Task: estimate the ML-r2SCAN+rVV10 result for Ga1 Ge1 Sb1 Se1 [P3m1].
Answer: c-axis hole effective mass 0.16 m₀

Task: estimate the ML-r2SCAN shifted to the HSE06 gap result for F4 I1 Li1 Pu1 [C2/m].
Answer: threshold energy for direct absorption of 1 per micrometer 1.4 eV

Q: What does ML-r2SCAN meta-GGA give for MgTiN2 [P4/mmm]?
A: The atomization energy per atom is 5.5 eV atom⁻¹.

Task: estimate the ML-HSE06 hybrid DFT result for Ni3Sb4O6F6 [I-43m].
Answer: reflectance in the transparent region below the gap 0.09

Q: What does ML-r2SCAN meta-GGA give for Mn3Pt12Sn [P4/mmm]?
A: The ΔE$_f$ with SOC is -0.4 eV atom⁻¹.

Task: estimate the ML-r2SCAN meta-GGA result for Ga2 Rh2 Y1 [I4/mmm].
Answer: bulk resistivity × electron mean free path 14 ×10⁻¹⁶ Ω m²

Q: What does ML-r2SCAN meta-GGA give for Cu2 Ga5 La5 [C2/m]?
A: The reflectivity (450 nm) is 53 %.

Task: estimate the ML-r2SCAN meta-GGA result for Mg1 Nb2 V1 [P4/mmm].
Answer: width of the hyperbolic frequency range 0.00 eV